Machine-learning estimates, not calculations

We ran estimated r2SCAN+rVV10 on P-3m1 PdTe2(0001) on Fm-3m Fe3Al(111) and found that its work of separation is 2.79 J/m2.
We ran estimated r2SCAN+rVV10 on a film of B2 VTc(111) on rhombohedral RbHoSe2(0001) (remark: this method failed a lab check: work of separation) and found that its work of separation is 0.43 J/m2.
When the interface between aluminum(111) and X2 oxyorthosilicate-structured yttrium orthosilicate (001) is calculated with estimated r2SCAN+rVV10 (remark: this method failed a lab check: a work of adhesion's change between two substrates), the work of separation is 0.98 J/m2.
We ran estimated r2SCAN+rVV10 on a film of rock-salt neodymium antimonide (100) on hcp erbium(10-11) and found that its work of separation is 1.75 J/m2.
We ran estimated r2SCAN+rVV10 on a film of zinc-blende beryllium telluride (110) on cubic sodium sulfide (111) and found that its work of separation is 0.23 J/m2.
We ran estimated r2SCAN+rVV10 on a film of delafossite PtCoO2(01-12) on trigonal silicon ditelluride (0001) and found that its work of separation is 0.87 J/m2.
We ran estimated r2SCAN+rVV10 on a film of cubic cadmium telluride (110) on double perovskite tricalcium tungstate (10-1) and found that its work of separation is 0.52 J/m2.
We ran estimated r2SCAN+rVV10 on a film of orthorhombic strontium zirconate (010) on cubic rubidium fluoride (100) and found that its work of separation is 1.54 J/m2.
When P4132 Ta3Al2C(100) on Fm-3m NdN(100) is calculated with estimated r2SCAN+rVV10 (remark: this method failed a lab check: work of separation), the work of separation is 2.52 J/m2.
We ran estimated r2SCAN+rVV10 on a film of orthorhombic Pd3Te2(010) on rhombohedral CaGa2As2(10-14) (remark: this method failed a lab check: work of separation) and found that its work of separation is 1.26 J/m2.
When a film of orthorhombic magnesium heptaboride (010) on tetragonal barium orthostannate (001) is calculated with estimated r2SCAN+rVV10, the work of separation is 1.48 J/m2.
When a film of phase III potassium nitrate (11-20) on rhombohedral calcium cyanamide (01-12) is calculated with estimated r2SCAN+rVV10, the work of separation is 0.5 J/m2.